cubic TbHg(100) contact on β-FeSi2(110) by ML-r2SCAN+rVV10 with HSE06 band edges (remark: this method failed a lab check; 4f levels left out) -> p-type Schottky barrier 0.47 eV
cubic VN(100) contact on rhombohedral MoS2(0001) by ML-r2SCAN+rVV10 with HSE06 band edges (remark: this method failed a lab check) -> p-type Schottky barrier 1.10 eV
Fm-3m TiC(100) on P-1 HfZrO4(001) [baddeleyite (001)] by ML-r2SCAN+rVV10 with HSE06 band edges (remark: this method failed a lab check) -> p-type Schottky barrier 3.31 eV
fluorite-type NiSi2(111) contact on orthorhombic Sr2PdO3(001) by ML-r2SCAN+rVV10 with HSE06 band edges (remark: this method failed a lab check) -> p-type Schottky barrier 1.52 eV
C49 ZrSi2(010) contact on rhombohedral RbYS2(10-14) by ML-r2SCAN+rVV10 with HSE06 band edges (remark: this method failed a lab check) -> p-type Schottky barrier 2.71 eV
Fm-3m InTe(111) on Fd-3m Bi2Sn2O7(110) by ML-r2SCAN+rVV10 with HSE06 band edges (remark: this method failed a lab check) -> p-type Schottky barrier 2.95 eV
fcc Ag(111) contact on tetragonal SnO2(110) by ML-r2SCAN+rVV10 with HSE06 band edges (remark: this method failed a lab check) -> p-type Schottky barrier 2.98 eV
rock-salt HoAs(100) contact on tetragonal InGaP2(001) [zincblende (100)] by ML-r2SCAN+rVV10 with HSE06 band edges (remark: this method failed a lab check; 4f levels left out) -> p-type Schottky barrier 0.43 eV
fcc Au(111) contact on monoclinic SrSiO3(10-1) by ML-r2SCAN+rVV10 with HSE06 band edges (remark: this method failed a lab check) -> p-type Schottky barrier 3.59 eV
Fm-3m Cu(111) on F-43m BeSe(110) by ML-r2SCAN+rVV10 with HSE06 band edges (remark: this method failed a lab check) -> p-type Schottky barrier 1.85 eV
hexagonal WN(10-12) contact on tetragonal BaHI(001) by ML-r2SCAN+rVV10 with HSE06 band edges (remark: this method failed a lab check) -> p-type Schottky barrier 2.43 eV
P63/mmc Pt2B(0001) on Fm-3m SnF3(100) by ML-r2SCAN+rVV10 with HSE06 band edges (remark: this method failed a lab check) -> p-type Schottky barrier 2.46 eV
cubic NdSe(100) contact on tetragonal Cu2CdGeSe4(001) by ML-r2SCAN+rVV10 with HSE06 band edges (remark: this method failed a lab check; 4f levels left out) -> p-type Schottky barrier 0.69 eV
hexagonal Ru(10-10) contact on orthorhombic GdAlO3(110), coincidence cell 2 by ML-r2SCAN+rVV10 with HSE06 band edges (remark: this method failed a lab check; 4f levels left out) -> p-type Schottky barrier 3.65 eV
P63/mmc Ti2AlN(0001) on Pnna SnWO4(010) by ML-r2SCAN+rVV10 with HSE06 band edges (remark: this method failed a lab check) -> p-type Schottky barrier 1.60 eV
Pnma Ni2Si(100) on R-3m TlSbTe2(10-14) by ML-r2SCAN+rVV10 with HSE06 band edges (remark: this method failed a lab check) -> p-type Schottky barrier 0.08 eV